Rough figures, taken from calculations and perturbed at random

| crystal | space group | case | functional | result |
|---|---|---|---|---|
| bixbyite In2O3 | Ia-3 | complex of Ga replacing In and N replacing O | approximate HSE06 | (0/-1) acceptor level above the valence band 2 eV |
| alpha-Al2O3 | R-3c | Si on Al's site next to Ti on Al's site | approximate HSE06 | (+2/+1) double donor level above the valence band 3.65 eV |
| diamond-cubic Ge | Fd-3m | complex of Bi at a substitutional site and N at a substitutional site | approximate HSE06 | pairing energy (energy released on pairing) for (Bi_{Ge}-N_{Ge})^× formed from Bi_{Ge}^• + N_{Ge}′ 1.95 eV |
| GeO2 | P3121 | N migration by the interstitial mechanism, α-quartz, charge +3 | approximate r2SCAN | migration barrier Em in the [0 0 1] direction 0.45 eV |